Calculated results with some random noise added

4H-SiC, vacancy on the C sublattice paired with the Ga-on-Si substitution at nearest-neighbour distance by approximate HSE06 → neutral-state association energy 3.62 eV
wurtzite AlN, H_i-N_i pair by approximate HSE06 → binding energy associated with H_i(-1) + N_i(-1) → H_i–N_i(-2) 0.02 eV
Hf0.5Zr0.5O2 in hafnia's polar orthorhombic form, with Hf and Zr in alternate (001) planes, C atom occupying an O site next to a vacant O site by approximate HSE06 (remark: the host may rearrange around C_O–v_O(+6); C_O–v_O(+6) may not be converged; the host may rearrange around C_O(+4)) → binding energy associated with C_O(+4) + v_O(+2) → C_O–v_O(+6) -0.91 eV
beta-Si3N4 (P63/m), complex of a vacancy on the Si site and an O interstitial by approximate HSE06 (remark: v_Si–O_i(-1) can rearrange into a lower defect; v_Si–O_i can rearrange into a lower defect; v_Si can rearrange into a lower defect) → binding energy (positive if they attract) (v_Si(-1) + O_i(0) → v_Si–O_i(-1)) 2.3 eV
monoclinic HfO2, nearest-neighbor pair of substitutional Sc on the Hf sublattice and F substituting for O by approximate HSE06 → binding energy (positive if they attract) (F_O(0) + Sc_Hf(-1) → F_O–Sc_Hf(-1)) 0.66 eV
α-Al2O3, substitutional Zr on the Al site and the Mg_Al substitutional defect on neighbouring sites by approximate HSE06 → fixed-charge binding energy (q = 0) 0.58 eV
alpha-quartz SiO2 (P3221), Sn on Si's site next to interstitial O by approximate HSE06 (remark: the host may rearrange around Sn_Si–O_i(-1)) → complex binding energy, Sn_Si(0) + O_i(-1) → Sn_Si–O_i(-1) 1.11 eV